A fitted model's guesses for materials that may not exist

ML-r2SCAN+rVV10 run on glassy Ba0.68P0.32 (remark: a learned potential made the glass) finished: mean coordination number = 8.4
ML-r²SCAN run on Al2CuIrS6 (#160) finished: cohesive energy Ec including the spin-orbit interaction = 4.29 eV per atom
ML-r²SCAN run on BaIn2Ge2 (P-3m1) finished: interband part of Im ε(ω) at a photon energy of 1.5 eV = 13.3
ML-r²SCAN run on Sc6PdP2Se3 (#12) finished: second-order elastic constant C44 = 61.9 GPa
ML-r2SCAN+U shifted to the HSE06 gap run on Sr3Ga2HfO9 (#5) finished: ideal solar cell efficiency for a 0.5 μm thick absorber with direct absorption only = 0.2 %
ML-r²SCAN run on Na2Cd3(V2O7)2 (#2) finished: frequency of the highest polar LO mode = 990 cm-1
ML-r²SCAN run on Pb6Mg2O (#14) finished: second-order elastic constant C66 = 10.9 GPa
ML-HSE run on Mg7CoSi4O16 (#2) finished: optical index n = 1.68